compound	space group	theory	compression modulus [GPa]
Nb₂Te	C2/m	ML-r2SCAN+D4	103
C₆H₁₀INO₂	P-1	ML-r2SCAN+rVV10	11.8
Al2ScRhIn3Sr2	P1	ML-DFT (r2SCAN)	56
ErWF₆	P31m	ML-r2SCAN+U	45.2
LaBiZnO4	P21/m	ML-r2SCAN+rVV10	60
Sc4Rh3In	P4/mmm	ML-DFT (r2SCAN)	121
CaWO₃F₂	Pm	ML-DFT (r2SCAN)	64
diphosphorus trisulfide (P₂S₃)	R-3m	ML-r2SCAN+D4	38.1
Ba₄Ti₃O₉(O₂)	P-1	ML-DFT (r2SCAN)	79
Zr3Sc10BiAs10	P21/c	ML-DFT (r2SCAN)	96
Ba₂Ni₇Pd₄Pt₇	P-3m1	ML-DFT (r2SCAN)	127
K₂Hf₃Hg₃Au₂I₂₆	P-1	ML-r2SCAN+rVV10	12.4